Estimated by a model fitted to DFT

{"formula": "aluminum nitride (AlN)", "case": "Na-Cr pair (Na_{Al}–Cr_{i})", "xc": "ML-predicted hybrid DFT (HSE06)", "pair binding energy (Na_{Al}′ + Cr_{i}^{••} ⇌ (Na_{Al}-Cr_{i})^{•}, > 0 is attractive) [eV]": 2.75}
{"formula": "corundum (alumina)", "case": "vacancy-C pair (V_{O}–C_{i})", "xc": "ML-estimated hybrid DFT (HSE06)", "pair binding energy (V_{O}^{••} + C_{i}^{•} ⇌ (V_{O}-C_{i})^{•••}, > 0 is attractive) [eV]": 0.8}